Surrogate-model predictions

ML-HSE06 predicts that one Fe atom in an interstitial position in the first coordination shell of substitutional As on the Si site in diamond cubic Si has a binding energy for As_Si(+1) + Fe_i(0) + e⁻ → As_Si–Fe_i(0) of 0.09 eV.
ML-HSE06 predicts that P on O's site next to Zr on Ga's site in β-Ga2O3 has a fixed-charge binding energy (q = +6) of -1.76 eV.
ML-estimated HSE06 gives interstitial Ni next to Na at a site normally held by Si in 4H-SiC an energy gain upon Na_Si(-3) + Ni_i(0) → Na_Si–Ni_i(-3) of 0.87 eV.
ML-estimated r2SCAN predicts that Cd atom at an interstitial site [0] in HfZrO4 (Pc) (ordered ferroelectric) has a migration barrier of 1.48 eV.
ML-r2SCAN predicts that Pt interstitial, q = +1 in CdTe (F-43m) (zinc-blende) has a kinetic barrier to long-range diffusion of 0.48 eV.
ML-predicted HSE06 gives a complex of interstitial F and substitutional Fe on the Al site at nearest-neighbour separation in α-Al2O3 (remark: shallow levels aren't counted) a transition level for +1/0 relative to the VBM of 1.03 eV.
surrogate HSE06 gives O at an interstitial site immediately neighbouring the F_i defect in wurtzite ZnO a Fermi-level-dependent binding energy at mid-gap of 0.35 eV.
ML-predicted HSE06 predicts that a single Ge atom replacing Sn and one Cd atom in place of a host Sn atom on neighbouring sites in rutile SnO2 (P42/mnm) (remark: shallow levels aren't counted) has a transition level above valence band (-1/-2) of 1.44 eV.
ML-estimated HSE06 predicts that B replacing a Si atom paired with Ga in place of one Hf atom in hafnon, HfSiO4 has a binding energy in the neutral charge state of 1.17 eV.
ML-estimated HSE06 gives the 1NN complex of the Se-on-As substitution with an extra Li atom between lattice sites in zinc-blende GaAs a binding energy for E_F pinned at the valence band's top of -0.42 eV.
ML-HSE06 predicts that arsenic migration by the interstitial mechanism in SnO (P4/nmm) (tetragonal, charge +1) has an energy barrier for diffusion (excluding formation) of 0.89 eV.
surrogate r2SCAN gives O_Ta + V_Ta complex in rock-salt TaC a migration barrier of 4.57 eV.